Estimated by a model fitted to DFT

Task: estimate the surrogate r2SCAN+rVV10 result for V(110) on Ta2O5(110) (B-type pentoxide structure) (remark: this method failed a lab check: a work of adhesion's change between two substrates).
Answer: interfacial cleavage energy 2.5 J m⁻²

Q: What does surrogate r2SCAN+rVV10 give for Fm-3m ZrO2(111) on P-3m1 Hf2N2S(01-11)?
A: The work of separation (WoS) is 1.3 J m⁻².

Q: What does surrogate r2SCAN+rVV10 give for P63/mmc V2AlC(10-10) on R3c Ag3AsSe3(11-20) (remark: this method failed a lab check: work of separation)?
A: The work of separation (WoS) is 1.3 J m⁻².

Task: estimate the surrogate r2SCAN+rVV10 result for Ni(110)/Ni3Sn4(20-1).
Answer: work of separation (WoS) 3.2 J m⁻²